Estimates, from a fitted model

Columns: ML-estimated highest phonon frequency [meV]; ML-estimated Debye temperature [K]; ML-estimated bulk modulus K [GPa]; ML-estimated shear modulus [GPa]; ML-estimated thermal conductivity [W/(m K)]
GdRu4As12: 38, 350, 134, 74, 3.54
KP₃: 75, 230, 14.5, 9.0, 2.57
Ni(HS)₂: 300, 310, 29.8, 19.1, 5.01
Ga3AsPd18S16: 50, 250, 120, 31.3, 3.18
Ag₂MnGeS₄: 49, 230, 59, 17.4, 0.64
NaCaBO₃ [P2₁3]: 160, 510, 76, 36.3, 2.68
Te4Hg5Se [F-43m]: 20, 140, 45.7, 14.5, 0.91
HfAgNO: 88, 300, 158, 59, 3.90